Compound; Space group; System; Method; Remark; Result
BeScF5; P-1, triclinic; -; ML-r2SCAN+U; -; θ_D (from mean phonon frequency) 700 K
non-crystalline ZrTaHfOx (Zr:Ta:Hf = 66:25:9); -; -; ML-r2SCAN+rVV10; a learned potential made the glass; average cation coordination 6.41
SbP2Se2; C2/m; -; ML-r2SCAN+rVV10; -; unscreened Drude plasma energy 2.35 eV
AlIr2LaB; Cmcm, orthorhombic; -; ML-r²SCAN; -; reflectance at 450 nm 44.9 %
K3CsS2; R3m, rhombohedral; temperature: 300 K; ML-r2SCAN+rVV10; -; κ_L,c 1.09 W/m·K
Fe2Ni12P7Pt2; P21/m, monoclinic; -; ML-revTPSS; -; total magnetic moment per atom 0.001 Bohr magnetons per atom
Pt9Rh3Y4; Pm-3m, cubic; -; ML-r²SCAN; -; ε″ (interband, 2 eV) 22.8
ScMgAuSn; Fmm2; -; ML-r²SCAN; -; ε″ (interband, 0.5 eV) 43.4
Ge2AgCu; I4/mmm, tetragonal; -; ML-r²SCAN; -; lowest bare plasma energy over all polarisations 7.17 eV
In5Ga4Sn5As2; I4/mcm; -; ML-r²SCAN; -; average interband ε₂ between 800 and 2500 nm 86.9
RuMg2Y2; I4/mmm, tetragonal; -; ML-r²SCAN; -; modulus of elasticity 81 GPa
Ag9ScY3Na3F24; P1, triclinic; -; ML-r²SCAN; -; calculated density 5.16 g/cm³